ML estimates for known or invented materials (not simulated directly).

1. Cl6HInRb2 [Cm]: ML-r2SCAN+rVV10 predicted band gap 3.85 eV